Estimated by a model fitted to DFT

| Formula | Method | Remark | Result |
|---|---|---|---|
| Y(0001) in contact with TiB(101) (FeB type) | estimated r2SCAN+rVV10 | this method has passed no lab check, and failed one on pairs that react | interface separation energy 3.28 J/m^2 |
| fcc Pb(111) with a cubic Nb<sub>3</sub>Sn(111) overlayer | estimated r2SCAN+rVV10 | - | work of separation per unit area 2.16 J/m^2 |